| Crystal | Space group | Functional | Electron effective mass [electron masses] |
|---|---|---|---|
| monoclinic Th(NH3)4BrCl2 | C2/m | ML-r2SCAN+U+rVV10 | 1.95 |
| AlIn6GaO12 | Pnma | ML-r2SCAN | 0.242 |
| NaCu(OH)3 | P42bc | ML-r2SCAN | 3.9 |
| triclinic BPSe2S2 | P1 | ML-r2SCAN+rVV10 | 0.71 |
| triclinic Fe10H20Cl4O3 | P-1 | ML-r2SCAN+rVV10 | 12.6 |
| hexagonal Sr2VAgWF12 | P63/mmc | ML-r2SCAN+U | 15.9 |
| Sr10H16N10OS2 | P-1 | ML-r2SCAN+rVV10 | 0.51 |
| monoclinic BaNa2AlZnF9 | Pm | ML-r2SCAN | 0.58 |
| KNa2YBr6 | R3 | ML-r2SCAN+rVV10 | 9.1 |
| BaSc2Si3O10 | P63/mmc | ML-r2SCAN | 3.1 |
| rhombohedral ordered SrSe0.5S0.5 | R-3m | ML-r2SCAN+rVV10 | 0.41 |
| Dy3NiGaS7 | P63 | ML-r2SCAN | 6.0 |
| Cs2Zn3SiP4 | C222 | ML-r2SCAN | 0.32 |
| monoclinic Zn3S2Se | Cc | ML-r2SCAN+rVV10 | 0.177 |
| monoclinic ordered Ba0.5Sr0.5Y2TiO6 | P2 | ML-r2SCAN+U | 3.4 |
| fresnoite-type Rb2V3O8 | - | ML-r2SCAN+U | 10.0 |
| C12H11Br2HgN3O2 | P-1 | ML-r2SCAN+rVV10 | 4.8 |
| Sc2(CN2)3 | R-3c | ML-r2SCAN | 2.22 |
| trigonal Mg2VF6 | P-31m | ML-r2SCAN+U+rVV10 | 0.55 |
| orthorhombic ordered RbI0.25Br0.5Cl0.25 | Imma | ML-r2SCAN+rVV10 | 0.39 |
| monoclinic CH6BeBr3As | Pc | ML-r2SCAN+rVV10 | 1.22 |
| triclinic KInNpN3 | P-1 | ML-r2SCAN | 3.1 |
| Rb2CdP2O7 | P21/c | ML-r2SCAN | 0.54 |
| RbSrF3 | P212121 | ML-r2SCAN | 0.55 |